These calculated values have been blurred a little, so none is exact

crystal; symmetry; case; method; remark; result
wurtzite GaN; -; Mg occupying one Ga site paired with one Fe atom in place of a host Ga atom at nearest-neighbour distance; approximate HSE06; -; binding energy evaluated at the conduction band's bottom -0.59 eV
Hf0.5Zr0.5O2 in hafnia's polar orthorhombic form, with Hf and Zr in alternate (001) planes; -; La_Hf-V_O complex; approximate HSE06; -; charge-conserving binding energy for La_Hf(-1) + v_O(-1) → La_Hf–v_O(-2) 0.36 eV
rhombohedral LaAlO3; -; complex of Si at an Al site and a V_La vacancy; approximate HSE06; -; binding energy with the Fermi level at the conduction band's bottom 0.03 eV
zinc-blende GaAs; F-43m; Ga on As's site next to In on Ga's site; approximate HSE06; -; binding energy (positive if they attract) (between neutral defects) 0.7 eV
2H-AlN; -; O_N-Ti_Al pair; approximate HSE06; -; pair binding energy at total charge 0 0.99 eV
C; Fd-3m; substitutional germanium on the carbon sublattice next to a S_C substitution; approximate HSE06; -; neutral-state association energy -0.36 eV
monoclinic HfO2; -; lithium interstitial beside lutetium replacing a hafnium atom; approximate HSE06; some electrons of Lu_Hf–Li_i(-1) may be the host's own; binding energy (attraction positive) for Lu_Hf(-1) + Li_i(0) → Lu_Hf–Li_i(-1) 0.12 eV
diamond cubic Si; Fd-3m; complex of a Pd_Si substitution and an extra, interstitial H atom; approximate HSE06; -; fixed-charge binding energy for Pd_Si(0) + H_i(-1) → Pd_Si–H_i(-1) 1.51 eV
zinc-blende GaP; -; O at a site normally held by P as a nearest neighbour of an extra H atom between lattice sites; approximate HSE06; -; binding energy (attraction positive) for O_P(+1) + H_i(+1) → O_P–H_i(+2) 0.32 eV
4H-SiC; -; nearest-neighbour pair of a vacancy left by a missing C atom and N occupying one C site; approximate HSE06; -; binding energy (Fermi level at mid-gap) -0.32 eV
Ge-I; -; Li atom at an interstitial site beside a Ge vacancy; approximate HSE06; the atom fills the vacancy; equilibrium binding energy at mid-gap 0.97 eV
rock-salt MgO; -; complex of B on the Mg sublattice and Na substituting for Mg at nearest-neighbour separation; approximate HSE06; -; binding energy (positive if they attract) (B_Mg(-1) + Na_Mg(-1) → B_Mg–Na_Mg(-2)) -0.08 eV